Surrogate-model predictions

[estimated DFT-r2SCAN] silicon, Fe hopping between interstitial positions, doubly positive: migration barrier = 0.73 eV
[surrogate DFT-HSE06] quartz (silicon dioxide) (P3221, No. 154), complex of vanadium at an interstitial site and substitutional Al on the Si site: binding energy (positive if they attract) (Al_Si(-1) + vanadium_i(+2) → Al_Si–vanadium_i(+1)) = 2.72 eV
[surrogate DFT-HSE06] beta-Ga2O3 (C2/m), Ge on Ga's site next to Zn on Ga's site: binding energy (positive if they attract) (Fermi level at mid-gap) = 0.52 eV
[surrogate DFT-HSE06] monoclinic zirconium oxide (P21/c, No. 14), Ti-Ni pair (Ti_Zr–Ni_Zr): binding energy (positive if they attract) (Ni_Zr(+1) + Ti_Zr(+1) → Ni_Zr–Ti_Zr(+2)) = 0.15 eV
[ML-estimated DFT-HSE06] monoclinic HfO2 (P21/c), B on Hf's site next to Nb on Hf's site (remark: shallow levels aren't counted): transition level above valence band (-2/-3) = 5.32 eV
[ML-DFT-HSE06] 4H-SiC (P63mc), vacancy of Si next to interstitial Co: binding energy (positive if they attract) (v_Si(-1) + Co_i(+1) → v_Si–Co_i(0)) = 3.42 eV
[ML-estimated DFT-HSE06] α-aluminium oxide (R-3c, No. 167), Si-Si pair (Si_Al–Si_Al): binding energy (positive if they attract) (Si_Al(+1) + Si_Al(+1) → Si_Al–Si_Al(+2)) = -0.4 eV
[ML-predicted DFT-HSE06] gallium(III) arsenide, vacancy-Ba pair (v_Ga–Ba_Ga) (remark: shallow levels aren't counted): transition level above valence band (-1/-2) = 0.68 eV
[ML-DFT-HSE06] gallium(III) nitride, Ni-Si pair (Ni_i–Si_Ga): binding energy (positive if they attract) (between neutral defects) = 0.05 eV
[surrogate DFT-HSE06] IGZO (P2/m, No. 10), Sn-As pair (Sn_In–As_In), compositionally ordered alloy: binding energy (positive if they attract) (As_In(+2) + Sn_In(+1) → As_In–Sn_In(+3)) = -0.58 eV